Rough figures, taken from calculations and perturbed at random.

Density functional theory with approximate r²SCAN puts the grain boundary segregation free energy for silver containing dissolved aluminum at 450 kelvin at 0.10 eV.
Using approximate r²SCAN, we find that the grain boundary segregation free energy for iridium containing dissolved silver at 850 kelvin is about -0.70 eV.
In the case of ruthenium containing dissolved germanium at 800 kelvin, the grain boundary segregation free energy from approximate r²SCAN is -0.8 eV.
The table lists the approximate r²SCAN grain boundary segregation free energy for Sc in Ru at 600 K as about -0.55 eV.
In approximate r²SCAN, the grain boundary segregation free energy associated with gold containing dissolved tin at 500 kelvin is -0.5 eV.
Question: For nickel containing dissolved platinum at 550 kelvin, what is the grain boundary segregation free energy in approximate r²SCAN? Answer: -0.42 eV.
For Sb in Ta at 750 K, the grain boundary segregation free energy at the approximate r²SCAN level of theory is -0.8 eV.
Approximate r²SCAN | rhodium containing dissolved molybdenum at 500 kelvin | grain boundary segregation free energy | -0.32 eV
Property: grain boundary segregation free energy; system: Te in Ag at 800 K; approximate r²SCAN value: -0.14 eV.
Approximate r²SCAN predicts the grain boundary segregation free energy for silver containing dissolved osmium at 450 kelvin to be -0.05 eV.
